Surrogate-model predictions

ML-estimated HSE06 run on monoclinic HfO2, substitutional Br on the O site with substitutional P on the Hf site as its nearest neighbour (remark: shallow levels aren't counted) finished: +2/0 charge-state transition energy above the VBM = 3.84 eV
surrogate HSE06 run on α-quartz SiO2 (P3221), nearest-neighbour pair of the P-on-O substitution and one Ag atom in place of a host Si atom (remark: shallow levels aren't counted) finished: transition level above valence band (+1/0) = 2.64 eV
ML-HSE06 run on α-Al2O3, nearest-neighbour pair of a single Fe atom replacing Al and a single Ti atom replacing Al (remark: shallow levels aren't counted) finished: thermodynamic charge transition level (0/-1) from the valence band = 4.55 eV
estimated HSE06 run on 3C-SiC, Cl_Si-Ga_C complex (remark: shallow levels aren't counted) finished: location of ε(+1/0) above the valence band edge = 1.62 eV